Predictions of a model fitted to DFT for real and hypothetical materials.

ML-r2SCAN+U predicts that monoclinic ordered CaMnSi₁.₇₅Sn₀.₂₅O₆ (C2/c, monoclinic) (at 300 kelvin) has a frequency at 50% cumulative lattice thermal conductivity of 62 cm-1.
ML-DFT-r2SCAN gives tetragonal Sc₇PrP₁₂O₄₂ (I4₁/amd, tetragonal) a sub-gap reflectivity R of 0.07.
ML-r2SCAN+rVV10 gives CoAl(110) bonded to ζ-Fe2N-structured V₂C(110) (remark: this method failed a lab check) a contact angle θ of 64 deg.
ML-DFT-r2SCAN predicts that Y2RhPd3Ga4 (P-4m2) has a cohesive energy E_c including the spin-orbit interaction of 4.5 eV per atom.